ML estimates for real and hypothetical materials

According to ML-r2SCAN, the (111) Rh2CuGa surface (#225) has a work function of 4.68 eV.

According to ML-PBEsol, the (041) Y2Cu3Zn8As6 surface (#64) has a work function of 4.20 eV.

According to ML-r2SCAN+rVV10, the (0001) Ni2SiTe4 surface (#166) has a work function of 4.74 eV.

According to ML-r2SCAN, the (211) surface of SrPtH3 (Pm-3m) has a work function of 3.08 eV.

At the ML-r2SCAN+rVV10 level, the (02-21) ordered Zr0.5Ti0.5In2Te4 surface (#150) shows a work function of 4.63 eV.

At the ML-r2SCAN level, the (010) surface of Fr2KMg9Zn6 (Pnma) shows a work function of 2.75 eV.

At the ML-r2SCAN level, the (021) surface of Ni2Pd2Cu (Cmmm) shows a work function of 4.71 eV.

According to ML-r2SCAN+rVV10, the (0001) LiZnTiWO6 surface (#146) has a work function of 3.78 eV.

According to ML-r2SCAN, the (30-1) Tm6Sc3Al8Ir surface (#8) has a work function of 3.57 eV.

According to ML-r2SCAN, the (101) Hf2RuGe2 surface (#12) has a work function of 4.17 eV.

According to ML-r2SCAN, the (10-11) surface of ThTl2 (P6/mmm) has a work function of 3.78 eV.

At the ML-r2SCAN level, the (310) Mg13W14 surface (#229) shows a work function of 3.64 eV.